Estimated by a model fitted to DFT

P-42<sub>1</sub>c Pd<sub>4</sub>Se(001) covered by P-62m TaN(10-11); ML-r2SCAN+rVV10; W<sub>sep</sub>: 3.3 J/m²
Be(0001) on WSi<sub>2</sub>(101) (molybdenum disilicide type); ML-r2SCAN+rVV10 (remark: this method has passed no lab check, and failed one on pairs that react); W<sub>sep</sub>: 2.84 J/m²
I4/mmm Mn<sub>2</sub>Au(110) covered by P6<sub>3</sub>/mmc ZrNi<sub>3</sub>(10-10); ML-r2SCAN+rVV10; W<sub>sep</sub>: 3.53 J/m²
Pa-3 PdSb2(100) on C2/m CuNbO3(110); ML-r2SCAN+rVV10 (remark: this method failed a lab check: work of separation); W<sub>sep</sub>: 0.65 J/m²
Fm-3m NdTe(100) covered by Pmmn CuTe(001); ML-r2SCAN+rVV10; W<sub>sep</sub>: 0.81 J/m²
Pm-3m TiRu(100) on C2/m Ni3Sn4(001); ML-r2SCAN+rVV10; W<sub>sep</sub>: 3.34 J/m²
I4/m Ti<sub>5</sub>Se<sub>4</sub>(110) covered by Fm-3m Pb(100); ML-r2SCAN+rVV10; W<sub>sep</sub>: 0.71 J/m²
Pnnm CrB<sub>4</sub>(001) covered by C2/m TaTe<sub>2</sub>(20-1); ML-r2SCAN+rVV10; W<sub>sep</sub>: 1.06 J/m²
I-42d CuAlSe<sub>2</sub>(101) covered by P4<sub>2</sub>/mnm MnO<sub>2</sub>(110); ML-r2SCAN+rVV10; W<sub>sep</sub>: 1.49 J/m²
Fm-3m Co(100) on Fm-3m MgSe(100); ML-r2SCAN+rVV10 (remark: this method failed a lab check: work of separation); W<sub>sep</sub>: 1.28 J/m²
Immm Na<sub>2</sub>PtO<sub>2</sub>(011) covered by C2/c CaGa<sub>4</sub>O<sub>7</sub>(100); ML-r2SCAN+rVV10; W<sub>sep</sub>: 1.28 J/m²
I4/mcm Zr<sub>2</sub>Si(101) covered by Fd-3m HfMo<sub>2</sub>(100); ML-r2SCAN+rVV10; W<sub>sep</sub>: 4.48 J/m²
Pnma Ni2Si(101) on Fm-3m Na2O(110); ML-r2SCAN+rVV10 (remark: this method failed a lab check: work of separation); W<sub>sep</sub>: 1.9 J/m²
Cmcm YGe<sub>3</sub>(010) covered by I4/mmm TiAl<sub>3</sub>(101); ML-r2SCAN+rVV10; W<sub>sep</sub>: 2.98 J/m²
C2/c LaNbO<sub>4</sub>(110) covered by Fm-3m Li<sub>3</sub>Sb(100); ML-r2SCAN+rVV10; W<sub>sep</sub>: 1.71 J/m²
P6/mmm NdGa<sub>2</sub>(10-12) covered by P6<sub>3</sub>/mmc V<sub>2</sub>AlC(10-10); ML-r2SCAN+rVV10; W<sub>sep</sub>: 2.14 J/m²
Fdd2 Ba<sub>3</sub>P<sub>4</sub>(110) covered by Fm-3m Ag(110); ML-r2SCAN+rVV10 (remark: this method failed a lab check: work of separation); W<sub>sep</sub>: 1.05 J/m²
Fm-3m CaF<sub>2</sub>(110) covered by F-43m ScPtSb(110); ML-r2SCAN+rVV10; W<sub>sep</sub>: 0.8 J/m²
Pnma Ru<sub>2</sub>Si(001) covered by P6<sub>3</sub>/mmc NbSe<sub>2</sub>(0001); ML-r2SCAN+rVV10; W<sub>sep</sub>: 1.54 J/m²
Pm-3m ZrRu(110) on Fm-3m TaC(100); ML-r2SCAN+rVV10; W<sub>sep</sub>: 3.28 J/m²
I4/mmm ZrH<sub>2</sub>(101) covered by Cmcm ScGe(001); ML-r2SCAN+rVV10; W<sub>sep</sub>: 1.75 J/m²
Fm-3m PbSe(110) on C2/m Ga4GeO8(001); ML-r2SCAN+rVV10; W<sub>sep</sub>: 0.97 J/m²
Fm-3m Al(100) covered by P6<sub>2</sub>22 NbSi<sub>2</sub>(0001); ML-r2SCAN+rVV10; W<sub>sep</sub>: 2.72 J/m²
P-31m SrSb<sub>2</sub>O<sub>6</sub>(11-20) covered by C2/m TaSb<sub>2</sub>(10-1); ML-r2SCAN+rVV10 (remark: this method failed a lab check: work of separation); W<sub>sep</sub>: 0.75 J/m²
Fm-3m Li<sub>2</sub>O(111) covered by P4/nmm AgLaOS(001); ML-r2SCAN+rVV10; W<sub>sep</sub>: 0.78 J/m²
Pm-3m LaMg(110) covered by P4/mmm NbIr(100); ML-r2SCAN+rVV10; W<sub>sep</sub>: 3.79 J/m²
I-42d CuGaSe<sub>2</sub>(110) covered by Pm-3m KZnF<sub>3</sub>(110); ML-r2SCAN+rVV10; W<sub>sep</sub>: 0.65 J/m²
Fm-3m Pt(111) covered by Cmcm ZrGe<sub>2</sub>(021); ML-r2SCAN+rVV10; W<sub>sep</sub>: 3.55 J/m²
Pbcn W<sub>2</sub>C(101) covered by R-3m HgIn(10-14); ML-r2SCAN+rVV10; W<sub>sep</sub>: 2.79 J/m²
P-62m Pd<sub>2</sub>Ge(11-21) covered by Cmcm ZrSi(010); ML-r2SCAN+rVV10; W<sub>sep</sub>: 2.45 J/m²
Fm-3m AgCl(110) covered by Pnma YScO<sub>3</sub>(100); ML-r2SCAN+rVV10; W<sub>sep</sub>: 1.21 J/m²
P63/mmc Ta4AlC3(0001) on I4/mmm TiAl3(112); ML-r2SCAN+rVV10; W<sub>sep</sub>: 4.12 J/m²